Surrogate-model predictions

Within ML-predicted hybrid DFT (HSE06), a gold–phosphorus defect pair (Au_C–P_C) in 4H-carborundum (P6_3mc, hexagonal) is found to have an association energy (positive = bound) for E_F at the CBM of 1.1 eV. A lutetium–zirconium defect pair (Lu_Mg–Zr_Mg) in magnesium monoxide (MgO) was studied in ML-hybrid DFT (HSE06), where its association energy (positive = bound) for Lu_Mg^× + Zr_Mg^× + e⁻ ⇌ (Lu_Mg–Zr_Mg)′ equals 0.95 eV. Within ML-predicted hybrid DFT (HSE06), Ge on Ga's site next to Ti on Ga's site in wurtzite GaN (P63mc) is found to have an association energy (positive = bound) for E_F at the CBM of 0.04 eV. Within ML-hybrid DFT (HSE06), an oxygen–strontium defect pair (O_N–Sr_B) in h-boron nitride (P6_3/mmc, hexagonal) is found to have an association energy (positive = bound) for O_N^• + Sr_B′ ⇌ (O_N–Sr_B)^× of 3.75 eV. Within ML-predicted hybrid DFT (HSE06), a substitutional silver dopant complexed with the vanadium interstitial in elemental silicon (Si) (remark: shallow levels aren't counted) is found to have a (+1/+2) double donor level below the conduction band of 1.01 eV. The vacancy complexed with the vanadium interstitial in germanium (Ge) was studied in ML-estimated hybrid DFT (HSE06), where its association energy (positive = bound) for neutral pair from neutral constituents equals 2.9 eV. Sr on Al's site next to interstitial Cu in alpha-Al2O3 (R-3c) was studied in estimated hybrid DFT (HSE06) (remark: shallow levels aren't counted), where its (0/+1) donor level above the valence band equals 3.16 eV. Within ML-estimated hybrid DFT (HSE06), a boron–selenium defect pair (B_Ga–Se_O) in β-gallia (remark: shallow levels aren't counted) is found to have a (+4/+5) transition level above the valence band of 0.27 eV. Within ML-estimated DFT (r2SCAN), vacancy-mediated copper diffusion on the silicon sublattice in fluorite-type nickel disilicide is found to have a migration barrier of 1.71 eV. Co migration by the interstitial mechanism in TiO2 (P42/mnm) (rutile, charge +2) was studied in ML-DFT (r2SCAN), where its migration barrier equals 0.64 eV. Migration of the tantalum interstitial in tetragonal zirconium oxide (+1 charge state) was studied in ML-hybrid DFT (HSE06), where its migration barrier equals 1.92 eV. Within surrogate hybrid DFT (HSE06), a magnesium–selenium defect pair (Mg_Sc–Se_O) in bixbyite scandium(III) oxide is found to have an association energy (positive = bound) for neutral pair from neutral constituents of 1.7 eV. Within ML-hybrid DFT (HSE06), an arsenic–tin defect pair (As_In–Sn_In) in indium monophosphide (InP) is found to have an association energy (positive = bound) for As_In^•• + Sn_In^• ⇌ (As_In–Sn_In)^••• of -0.55 eV. A boron–fluorine defect pair (B_La–F_i) in rhombohedral perovskite lanthanum aluminum oxide was studied in estimated hybrid DFT (HSE06), where its association energy (positive = bound) for B_La^× + F_i′ ⇌ (B_La–F_i)′ equals 0.87 eV. Within ML-estimated hybrid DFT (HSE06), a scandium–cobalt defect pair (Sc_Hf–Co_i) in hafnium zirconate (HfZrO4) (Pc, monoclinic) (an ordered alloy) is found to have an association energy (positive = bound) for Sc_Hf′ + Co_i^•••• ⇌ (Sc_Hf–Co_i)^••• of 1.18 eV. Within ML-estimated hybrid DFT (HSE06), a vacancy of O next to interstitial Li in monoclinic HfO2 (P21/c) (remark: shallow levels aren't counted) is found to have a (+1/+3) transition level above the valence band of 3.4 eV.